Estimated by a model fitted to DFT

* Re(0001) [P63/mmc]/BaMoO3(100) [Pm-3m]: ML-predicted r2SCAN+rVV10 W_sep 2.8 J m-2
* Pm-3n Mo3Ge(111) on P6/mmm YGa2(0001): ML-predicted r2SCAN+rVV10 W_sep 3.9 J m-2
* NbTe2(10-1) [C2/m]/BaGeO3(001) [P212121]: ML-predicted r2SCAN+rVV10 (remark: this method failed a lab check: work of separation) W_sep 0.5 J m-2
* Fm-3m Co2FeGa(100) on R-3 La4Ti3O12(0001): ML-predicted r2SCAN+rVV10 (remark: this method failed a lab check: work of separation) W_sep 1.3 J m-2
* Im-3m Nb(100) on Fd-3m Si(111): ML-predicted r2SCAN+rVV10 (remark: this method failed a lab check: work of separation) W_sep 4.3 J m-2
* Li3PO4(010) (lithiophosphate type)–Ta(110) interface: ML-predicted r2SCAN+rVV10 (remark: this method failed a lab check: a work of adhesion's change between two substrates) W_sep 0.8 J m-2
* Cmcm NiB(111) on P4/nmm ThOSe(001): ML-predicted r2SCAN+rVV10 (remark: this method failed a lab check: work of separation) W_sep 0.5 J m-2
* LaPt2(111) [Fd-3m]/MoO2(10-1) [P21/c]: ML-predicted r2SCAN+rVV10 W_sep 3.1 J m-2
* Nb(111) [Im-3m]/MgAg(100) [Pm-3m]: ML-predicted r2SCAN+rVV10 W_sep 2.9 J m-2
* Tl(0001) [P63/mmc]/TcP3(100) [Pnma]: ML-predicted r2SCAN+rVV10 (remark: this method failed a lab check: work of separation) W_sep 1.2 J m-2
* Pm-3m YPd3(110) on R-3m RbTbS2(10-14): ML-predicted r2SCAN+rVV10 (remark: this method failed a lab check: work of separation) W_sep 1.5 J m-2
* Hf2S(10-10) [P63/mmc]/In(101) [I4/mmm]: ML-predicted r2SCAN+rVV10 W_sep 1.9 J m-2
* LiTl(111) [Pm-3m]/Ta(111) [Im-3m]: ML-predicted r2SCAN+rVV10 W_sep 3.1 J m-2
* K2PtS2(011) [Immm]/SrF2(111) [Fm-3m]: ML-predicted r2SCAN+rVV10 W_sep 0.4 J m-2
* Cmcm YSi(010) on P-3m1 BaMg2As2(10-11): ML-predicted r2SCAN+rVV10 (remark: this method failed a lab check: work of separation) W_sep 1.2 J m-2
* Sr2GeSe4(100) [Ama2]/CsBr(110) [Pm-3m]: ML-predicted r2SCAN+rVV10 W_sep 0.4 J m-2
* CaTiO3(001) (orthorhombic perovskite type)–Tl(0001) interface: ML-predicted r2SCAN+rVV10 (remark: this method failed a lab check: a work of adhesion's change between two substrates) W_sep 0.5 J m-2
* ThTe(110) [Pm-3m]/BiFeO3(11-20) [R3c]: ML-predicted r2SCAN+rVV10 (remark: this method failed a lab check: work of separation) W_sep 3.5 J m-2
* CuInO2(01-12) [R-3m]/InGaP2(100) [P-4m2] [zincblende (110)]: ML-predicted r2SCAN+rVV10 W_sep 0.7 J m-2
* Ba2Nb5O9(001) [P4/mmm]/TbHg(100) [Pm-3m]: ML-predicted r2SCAN+rVV10 W_sep 2.2 J m-2
* P63/mmc Ti(10-10) on P63/mmc Hf(10-11): ML-predicted r2SCAN+rVV10 W_sep 3.9 J m-2
* Ccce AuSn4(001) on P-3m1 Ag2F(01-11): ML-predicted r2SCAN+rVV10 W_sep 1.1 J m-2
* Immm RbO(001) on P4/mmm K2PtCl4(201): ML-predicted r2SCAN+rVV10 W_sep 0.3 J m-2
* Cmce CoGe2(111) on Fm-3m Rh2P(100): ML-predicted r2SCAN+rVV10 W_sep 4.1 J m-2
* Ca(111) on Mo-ended MoB2(0001) (rhombohedral MoB2 structure): ML-predicted r2SCAN+rVV10 (remark: this method has passed no lab check, and failed one on pairs that react) W_sep 2.2 J m-2
* Ir3Si(110) [I4/mcm]/AcH2(110) [Fm-3m]: ML-predicted r2SCAN+rVV10 W_sep 3 J m-2
* Pd2Ge(10-10) [P-62m]/Hf(10-10) [P63/mmc]: ML-predicted r2SCAN+rVV10 W_sep 4.2 J m-2
* Nb3Au(100) [Pm-3n]/VRh3(110) [Pm-3m]: ML-predicted r2SCAN+rVV10 W_sep 5.3 J m-2
* ZrC(100) [Fm-3m]/Ir(100) [Fm-3m]: ML-predicted r2SCAN+rVV10 W_sep 4 J m-2
* PdGa(110) [P213]/RuIn3(001) [P42/mnm]: ML-predicted r2SCAN+rVV10 (remark: this method failed a lab check: work of separation) W_sep 2.4 J m-2
* FeB(110) [Pnma]/Cs2SnCl6(110) [Fm-3m]: ML-predicted r2SCAN+rVV10 (remark: this method failed a lab check: work of separation) W_sep 0.4 J m-2
* Cmc21 Ca3Ti2O7(100) on P21/m ZrSe3(001): ML-predicted r2SCAN+rVV10 W_sep 0.4 J m-2